Estimated by a model fitted to DFT

ML-HSE predicts that the Cl–Sb complex (ClC–SbSi) in 4H-SiC has a complex binding energy ((Cl<sub>C</sub>–Sb<sub>Si</sub>)<sup>×</sup> from Cl<sub>C</sub>′ + Sb<sub>Si</sub><sup>•</sup>, positive = bound) of 1.09 eV.

ML-estimated HSE predicts that the Be–Ti complex (BeHf–TiHf) in m-HfO<sub>2</sub> (remark: shallow levels aren't counted) has an E(2−/3−) - E<sub>VBM</sub> of 4.26 eV.

ML-estimated HSE predicts that Pd diffusing interstitially in Ga<sub>2</sub>O<sub>3</sub> (space group C2/m, No. 12) (β-phase, q = +2) has a migration barrier of 0.91 eV.

surrogate HSE predicts that the Sn–K complex (Sn<sub>Zn</sub>–K<sub>i</sub>) in wurtzite ZnO (remark: shallow levels aren't counted) has an E(2+/+) - E<sub>VBM</sub> of 2.01 eV.

estimated HSE predicts that the Ga–Ga complex (GaO–GaZr) in baddeleyite (ZrO<sub>2</sub>) has a complex binding energy ((Ga<sub>O</sub>–Ga<sub>Zr</sub>)′′ from Ga<sub>O</sub>′ + Ga<sub>Zr</sub>′, positive = bound) of 1.06 eV.

ML-predicted r²SCAN gives Lu diffusing interstitially in SiO<sub>2</sub> (space group P3<sub>2</sub>21, No. 154) (α-quartz, q = +3) a migration barrier of 0.67 eV.

ML-estimated HSE predicts that the Nb–S complex (NbGa–SAs) in cubic GaAs (remark: shallow levels aren't counted) has an E(2+/+) - E<sub>VBM</sub> of 0.14 eV.

surrogate HSE predicts that the As–As complex (AsGe–AsSi) in zinc-blende SiGe (chemically ordered alloy) has a complex binding energy (neutral pair from neutral constituents, positive = bound) of 0.44 eV.

estimated HSE gives the Be–Ge complex (BeIn–GeIn) in bixbyite In<sub>2</sub>O<sub>3</sub> (remark: shallow levels aren't counted) an E(+/0) - E<sub>VBM</sub> of 0.96 eV.

estimated HSE predicts that the S–Cl complex (S<sub>O</sub>–Cl<sub>i</sub>) in rutile GeO<sub>2</sub> has a complex binding energy ((S<sub>O</sub>–Cl<sub>i</sub>)′ from S<sub>O</sub><sup>×</sup> + Cl<sub>i</sub>′, positive = bound) of 0.41 eV.

surrogate HSE gives Be on Zr's site next to C on Hf's site in HfZrO4 (space group Pc) (an ordered alloy) a complex binding energy ((Be<sub>Zr</sub>–C<sub>Hf</sub>)<sup>×</sup> from Be<sub>Zr</sub><sup>×</sup> + C<sub>Hf</sub><sup>×</sup>, positive = bound) of 1.48 eV.

surrogate HSE predicts that Pd on Si's site next to interstitial Na in diamond cubic Si (space group Fd-3m) has a complex binding energy (neutral pair from neutral constituents, positive = bound) of 0.86 eV.

ML-predicted HSE predicts that the In–Ti complex (InGa–TiGa) in hexagonal GaN has a complex binding energy ((In<sub>Ga</sub>–Ti<sub>Ga</sub>)<sup>×</sup> from In<sub>Ga</sub><sup>×</sup> + Ti<sub>Ga</sub><sup>×</sup>, positive = bound) of 0.05 eV.

surrogate HSE predicts that the C–vacancy complex (CSb–VGa) in zinc-blende GaSb has a complex binding energy ((C<sub>Sb</sub>–V<sub>Ga</sub>)′′ from C<sub>Sb</sub>′ + V<sub>Ga</sub>′, positive = bound) of -0.24 eV.

ML-estimated HSE gives N substituting for O next to interstitial vanadium in cubic Y<sub>2</sub>O<sub>3</sub> (remark: shallow levels aren't counted) an E(0/−) - E<sub>VBM</sub> of 4.99 eV.

surrogate r²SCAN gives diffusion of the Ag<sub>Al</sub>-V<sub>Al</sub> complex in Al<sub>2</sub>O<sub>3</sub> (space group C2/m, No. 12) (θ-phase, q = -5) a migration barrier of 2.23 eV.